RuGa$_2$(010) covered by Nb$_3$Al$_2$C(100) was studied in ML-r²SCAN+rVV10 with HSE06 band edges (remark: this method failed a lab check), where its electron barrier equals 0.71 eV.
Within ML-r²SCAN+rVV10 with HSE06 band edges, hexagonal MoTe$_2$(0001) covered by ZrIr$_3$(111) (remark: this method failed a lab check) is found to have an electron barrier of 0.36 eV.
Within ML-r²SCAN+rVV10 with HSE06 band edges, TiS$_3$(001) covered by YSi(010) (remark: this method failed a lab check) is found to have an electron barrier of 0.20 eV.
P6/mmm HfB2(10-11) on Immm Rb2PtS2(001) was studied in ML-r²SCAN+rVV10 with HSE06 band edges (remark: this method failed a lab check), where its electron barrier equals 1.90 eV.
Within ML-r²SCAN+rVV10 with HSE06 band edges, Pm-3m TmTl(111) on Cmcm InVO4(010) (remark: this method failed a lab check; 4f levels left out) is found to have an electron barrier of 0.83 eV.
Within ML-r²SCAN+rVV10 with HSE06 band edges, RuS$_2$(100) covered by NbRh$_3$(110) (remark: this method failed a lab check) is found to have an electron barrier of 0.25 eV.
Within ML-r²SCAN+rVV10 with HSE06 band edges, LiF(100) covered by WN(0001) (remark: this method failed a lab check) is found to have an electron barrier of 5.44 eV.
TlInTe$_2$(211) covered by Cu(100) was studied in ML-r²SCAN+rVV10 with HSE06 band edges (remark: this method failed a lab check), where its electron barrier equals 0.14 eV.